ML estimates for possibly hypothetical materials (not calculations)

ML-r²SCAN+rVV10 with HSE06 band edges run on monolayer BiOI on an Au (111) electrode (remark: this method failed a lab check) finished: barrier height Φ_Bn = -0.23 eV
ML-r²SCAN+rVV10 run on triclinic C₁₅H₂₃AlSi [P1̄] finished: estimated E_gap = 3.67 eV
ML-HSE06 run on Li5BiO [P21/c], Bi on O's site (remark: further charges may be stable) finished: (0/-) charge transition level above the VBM = 0.99 eV
ML-r²SCAN with HSE06 band edges run on diamond (110)/PtSn₂ interface (remark: this method failed a lab check) finished: barrier height Φ_Bn = 4.11 eV
ML-r2SCAN run on trigonal HfNb [P3m1] finished: ρ(300 K) = 67 μΩ cm
ML-r²SCAN+rVV10 run on VC10O2H8F3 [I222] finished: formation enthalpy = -0.62 eV/atom
ML-HSE06 run on monoclinic NaAlSiO₄ [P2] finished: estimated E_gap = 6.40 eV
ML-r2SCAN run on orthorhombic Cu₃MoO₃ [Pmma] finished: plasma energy = 3.16 eV